Neural-network predictions for real and hypothetical materials:

formula  space group  case  method  remark  result
2L-V₂Se  -  -  ML-r2SCAN+rVV10  this method failed a lab check  interlayer separation energy 0.489 J m⁻²
Be₃InAs₃  Pnma, #62  (001) surface  ML-r2SCAN+rVV10  -  E_vac − E_VBM 4.68 eV
AcTmCN₂O₂  P-3m1, #164  -  ML-PBE0  -  static ε_r 11.6
C30H22N6  P-1  interstitial H, in the growth that favours it most  ML-r2SCAN with HSE06 band edges  further charges may be stable  formation energy with the Fermi level at midgap 1.24 eV
MgCd2Se3  Imm2  -  ML-r2SCAN  -  static ε_r 8.6
Sr₂PtIrN₂  Pmmm, #47  -  ML-r2SCAN  -  free-carrier plasma frequency 5.16 eV
amorphous In90Al6W4 oxide  -  -  ML-r2SCAN+rVV10  a learned potential made the glass  density 6.76 g/cm^3
Cu₂CdSnTe₃Se  Cm, #8  -  ML-r2SCAN+rVV10  -  lattice contribution to the thermal conductivity at 300 K (directional average, single isotope per element, r2SCAN + BTE) 4.5 W/m·K
NbFe₂Rh₃  P-3m1, #164  (10-12) surface  ML-PBEsol  -  surface energy per unit area 2.35 J m⁻²
KCdGeP₂  P-1, #2  (001) surface  ML-r2SCAN  -  surface energy per unit area 0.32 J m⁻²
YbSi₂(11-20)/Ru(10-10) interface  -  -  ML-r2SCAN+rVV10  this method failed a lab check  work of interfacial separation 4.11 J m⁻²
P63mc CdSe(11-20) on P4mm BaTiO3(110)  -  -  ML-r2SCAN+rVV10  this method failed a lab check  work of interfacial separation 0.74 J m⁻²